A fitted model's guesses for possibly hypothetical materials (not calculations)

At the ML-r²SCAN+rVV10 level, the (100) surface of orthorhombic InAlSb2 (Pna21, orthorhombic) shows an ionization potential (IP) of 4.95 eV.
According to ML-r2SCAN, the (101) surface of monoclinic PdCdZn2As4 (P21, monoclinic) has an ionization potential (IP) of 4.69 eV.
At the ML-r²SCAN+rVV10 level, the (01-1) surface of triclinic LiPbP3O9 (P-1, triclinic) shows an ionization potential (IP) of 7.54 eV.
At the ML-r²SCAN+rVV10 level, the (131) surface of orthorhombic SrYCuTe2S (Cmcm, orthorhombic) shows an ionization potential (IP) of 4.44 eV.
According to ML-r²SCAN+U+rVV10, the (101) surface of MgFeSiO4 olivine has an ionization potential (IP) of 4.01 eV.
According to ML-PBEsol, the (11-1) surface of monoclinic La2Po2Te3O13 (C2/m, monoclinic) has an ionization potential (IP) of 5.76 eV.
At the ML-r2SCAN level, the (11-1) surface of CsNiO2 (C2/m) shows an ionization potential (IP) of 3.21 eV.
At the ML-r2SCAN level, the (010) surface of Ba2BeP2 (Ibam) shows an ionization potential (IP) of 2.32 eV.
At the ML-r2SCAN level, the (110) surface of orthorhombic Cu2ZnSiBr4 (Cmcm, orthorhombic) shows an ionization potential (IP) of 5.32 eV.
According to ML-r²SCAN+rVV10, the (110) surface of tetragonal MgAl2SnAs4 (I-42m, tetragonal) has an ionization potential (IP) of 5.50 eV.
At the ML-r2SCAN level, the (100) surface of orthorhombic aluminum titanate (Cmc21, orthorhombic) shows an ionization potential (IP) of 6.97 eV.
At the ML-r2SCAN level, the (011) surface of In7Sb3W4O30 (P-1) shows an ionization potential (IP) of 7.60 eV.
According to ML-r2SCAN, the (211) surface of tetragonal Cu9Be5AuSi5S20 (I-4, tetragonal) has an ionization potential (IP) of 5.34 eV.
According to ML-r2SCAN, the (100) surface of monoclinic HgZn2PdO4 (P2/m, monoclinic) has an ionization potential (IP) of 5.07 eV.
According to ML-r2SCAN, the (110) surface of monoclinic HfTi2O6 (P21/c, monoclinic) has an ionization potential (IP) of 7.57 eV.
According to ML-r2SCAN, the (001) surface of tetragonal SrHfN2 (P4/nmm, tetragonal) has an ionization potential (IP) of 2.61 eV.
According to ML-r²SCAN+rVV10, the (010) surface of orthorhombic NaZnP (Cmce, orthorhombic) has an ionization potential (IP) of 3.24 eV.
At the ML-r²SCAN+rVV10 level, the (110) surface of monoclinic NaRhSi2Se6 (C2/c, monoclinic) shows an ionization potential (IP) of 5.64 eV.
According to ML-r2SCAN, the (110) surface of tetragonal CaAs3O8 (P42/m, tetragonal) has an ionization potential (IP) of 6.66 eV.
At the ML-r2SCAN level, the (0001) surface of rhombohedral magnesium orthoborate (R-3, rhombohedral) shows an ionization potential (IP) of 5.67 eV.
According to ML-r²SCAN+rVV10, the (001) surface of orthorhombic ZnBi (Pbca, orthorhombic) has an ionization potential (IP) of 4.39 eV.
At the ML-r²SCAN+rVV10 level, the (001) surface of tetragonal Ba2Mg7Mn7S17 (P-4m2, tetragonal) shows an ionization potential (IP) of 4.38 eV.
According to ML-r²SCAN+rVV10, the (10-15) surface of hexagonal germanium carbide (P63mc, hexagonal) has an ionization potential (IP) of 5.40 eV.
According to ML-r2SCAN, the (001) surface of double perovskite NaGdMgWO6 has an ionization potential (IP) of 5.40 eV.
At the ML-PBEsol level, the (130) surface of orthorhombic Zn5OS4 (Cmc21, orthorhombic) shows an ionization potential (IP) of 6.18 eV.
According to ML-r2SCAN, the (10-12) surface of trigonal RaCa2O3 (P-3m1, trigonal) has an ionization potential (IP) of 3.51 eV.
According to ML-r2SCAN, the (101) surface of tetragonal PbNb4O12 (I41/acd, tetragonal) has an ionization potential (IP) of 7.38 eV.
At the ML-r²SCAN+rVV10 level, the (001) surface of tetragonal ZrVO4F (P4/n, tetragonal) shows an ionization potential (IP) of 8.98 eV.
According to ML-r²SCAN+rVV10, the (11-1) surface of NaVBr6 (C2/c) has an ionization potential (IP) of 6.95 eV.
According to ML-r2SCAN, the (11-20) surface of rhombohedral Pb3NdAlTi3O12 (R3c, rhombohedral) (remark: 4f levels left out) has an ionization potential (IP) of 5.94 eV.
At the ML-r²SCAN+rVV10 level, the (10-14) surface of rhombohedral Gd2H4Se (R-3m, rhombohedral) shows an ionization potential (IP) of 4.94 eV.
At the ML-r²SCAN+rVV10 level, the (010) surface of orthorhombic Bi2Ac4O6Te3 (P2221, orthorhombic) shows an ionization potential (IP) of 4.81 eV.